ML-r²SCAN+rVV10 predicts that β-PbF<sub>2</sub>(111) deposited on hexagonal ZnO(10-10) (remark: this method failed a lab check) has a work of separation of 1.1 J/m².
ML-r²SCAN+rVV10 with HSE06 band edges gives a hexagonal WN(0001)/orthorhombic PtO<sub>2</sub>(110) stack (remark: this method failed a lab check) an electron barrier of 0.9 eV.
ML-r²SCAN+rVV10 gives Ba₂MnGaTe₅ (No. 36) a plasma frequency of 1.1 eV.
an ML model of a dielectric-dependent hybrid + spin-orbit coupling gives β-Al0.5Ga1.5O3/β-Al0.25In0.25Ga1.5O3 on β-Al0.5In0.5GaO3(010) (remark: this method failed a lab check) an electron barrier from the first layer into the second of -0.4 eV.
ML-r²SCAN with hybrid band edges predicts that amorphous In0.7Hf0.3O1.65 on monolayer WS2 (remark: a learned potential made the glass; this method failed a lab check) has an electron barrier of -0.4 eV.
ML-r2SCAN predicts that amorphous SiO<sub>2</sub> with a Mg<sub>3</sub>Ir metal gate (remark: a learned potential made the glass) has a unrelaxed work of separation of 1.3 J/m².
ML-DD-RSH-CAM predicts that interstitial fluorine (F<sub>i</sub>) in Li<sub>3</sub>InF<sub>6</sub> (P2<sub>1</sub>/c) (remark: further charges may be stable) has a transition level above valence band (+1/0) of 3.4 eV.
ML-r²SCAN+rVV10 gives 1L-GaTe contacted by Tl(10-10) a unrelaxed work of separation of 0.3 J/m².